# Neural-network predictions (not simulated directly)

When a TiNi2Ga/Ge(001) Schottky junction is calculated with ML-r2SCAN meta-GGA, the interface energy is 0.7 J/m².

When amorphous Si25.5Sr11.6Ti2.8O43.9N16.2 is calculated with ML-r2SCAN meta-GGA (remark: a learned potential made the glass), the formation energy is -2.5 eV/atom.

When TiZr on amorphous ZrO2 with 2 O/nm² between them is calculated with ML-r2SCAN meta-GGA (remark: a learned potential made the glass), the unrelaxed work of separation is 4.4 J/m².

We ran ML-r2SCAN meta-GGA on orthorhombic AgK2Sb (Cmcm, #63) and found that its static dielectric constant is 11.

We ran ML-r²SCAN with HSE06 band edges on a TaPt3/AlGaAs2(110) Schottky junction (remark: this method failed a lab check) and found that its electron barrier is 0.9 eV.

When amorphous Hf-Zr-Ti-Al-O (cation ratio Hf:Zr:Ti:Al = 67:17:10:6) is calculated with ML-r²SCAN+rVV10 (remark: a learned potential made the glass), the density is 8.0 g/cm³.

We ran ML-r²SCAN+rVV10 with HSE06 band edges on an AgScO2(0001)/AgInO2(01-12) heterostructure, lattice match 2 and found that its valence offset (film less substrate) is 0.9 eV.

When the cubic Ru2ZrIn(1 1 0) surface (Fm-3m, #225) is calculated with ML-r²SCAN+U, the work function is 4.3 eV.

When a Si substitutional on Al in monoclinic Al14Ca11O32 (C2, #5) (in the growth regime where the defect forms most readily) is calculated with ML-r²SCAN with HSE06 band edges (remark: further charges may be stable), the formation energy with Fermi level in mid gap is -1.3 eV.

When monoclinic Lu3Te3As2PSe3 (C2/m, #12) is calculated with ML-TASK, the estimated band gap is 1.1 eV.

We ran ML-r²SCAN+rVV10 on amorphous Si-Al-B-O (cation ratio Si:Al:B = 58:34:8) (remark: a learned potential made the glass) and found that its formation energy is -3.0 eV/atom.

We ran ML-r2SCAN meta-GGA on monoclinic Mn2H12C2Se5N15 (Pm, #6) and found that its hole mass is 6 m_e.

We ran ML-r2SCAN meta-GGA on Sc deposited on ZrO2 (remark: a learned potential made the glass; this method failed a lab check) and found that its effective work function is 3.6 eV.

We ran ML-r²SCAN+rVV10 with HSE06 band edges on Sr3SnO(100) on a ScAlN2(100) [wurtzite (11-20)] substrate, lattice match 4 (remark: this method failed a lab check) and found that its electron barrier is 1.8 eV.

We ran ML-HSE06 hybrid DFT on monoclinic Sr2NbO9P2F (P21, #4) and found that its estimated band gap is 5.0 eV.

When monoclinic AuLi3Ge4 (C2, #5) is calculated with ML-r2SCAN meta-GGA, the estimated band gap is 0.1 eV.

When monoclinic Ca2SnS6H6 (P21/c, #14) is calculated with ML-r²SCAN+U and HSE06, the static dielectric constant is 9.

We ran ML-r2SCAN meta-GGA on the (10-10) surface of Hf27PTe26 (P-6m2) and found that its surface energy is 0.9 J/m2.

We ran ML-r²SCAN+rVV10 on triclinic C2H6TeSeBr4 (P-1, #2) and found that its estimated band gap is 1.9 eV.

When the tetragonal In4BeRh5(1 0 5) surface (P4/mmm, #123) is calculated with ML-r2SCAN meta-GGA, the surface energy is 1.5 J/m2.

When Ta(110) deposited on scheelite-type BaWO4(101) is calculated with ML-r²SCAN+rVV10 with HSE06 band edges, the electron barrier is 1.3 eV.

We ran ML-r²SCAN+rVV10 on tetragonal Zr6Sr2BCl17 (I4/m, #87) and found that its estimated band gap is 1.3 eV.

We ran ML-r²SCAN+rVV10 on a neutral Se vacancy in tetragonal Ge2Se5 (P41212, #92) (Se-rich conditions) and found that its formation energy is 1.0 eV.

We ran ML-HSE06 hybrid DFT on BaCdBr4 (C2/m) and found that its estimated band gap is 4.2 eV.

We ran ML-BEEF-vdW, on RPBE's structures on the monoclinic Be2Ge3O8(0 0 1) surface (Cm, #8) and found that its adsorption energy of H by BEEF-vdW is 0.4 eV.

When amorphous Co87Al13 oxide is calculated with ML-r²SCAN with HSE06's shift (remark: a learned potential made the glass; this method failed a lab check), the estimated Tauc gap is 3.7 eV.

When amorphous Si-Al-P-O (cation ratio Si:Al:P = 48:45:7) is calculated with ML-r2SCAN meta-GGA (remark: a learned potential made the glass), the static dielectric constant is 5.2.

We ran ML-r2SCAN meta-GGA on a neutral O vacancy in CsRbSc6O10 (Pnn2) (O-rich) and found that its formation energy is 6.4 eV.

We ran ML-r²SCAN+U on trigonal OsLiSrO6 (P312, #149) and found that its hole mass is 7 m_e.

We ran an ML model of a dielectric-dependent hybrid + spin-orbit coupling on a LaAl0.25In0.75O3/Sr0.5Pb0.5Sn0.5Ti0.5O3 heterostructure, (001) orientation, at the in-plane lattice constant of K0.5Ag0.5NbO3 (remark: this method failed a lab check) and found that its hole barrier from the first layer into the second is -0.5 eV.

We ran ML-r²SCAN+rVV10 on CsRb3Au2P2 (Pm) and found that its mean electron effective mass is 0.4 m_e.

When the (001) surface of HfAlSi (Cmcm) is calculated with ML-r2SCAN meta-GGA, the work function is 4.1 eV.